Machine-learning estimates, not calculations

formula & symmetry & case & method & binding energy of the complex for $\mathrm{Sn_{Si}}^{0}$ + $\mathrm{W_{Si}}^{2+}$ → ($\mathrm{Sn_{Si}}$-$\mathrm{W_{Si}}$)$^{2+}$ (positive = bound) [eV] \\
\hline
Hf1 O4 Si1 & No. 141 & ($\mathrm{Sn_{Si}}$ + $\mathrm{W_{Si}}$) complex & estimated DFT-HSE06 & 0 \\